# Output of a DFT surrogate for materials that may not exist (not calculations)

tetragonal Mn₇SiP₂ (No. 123); ML-DFT-r2SCAN; G-modulus: 77 GPa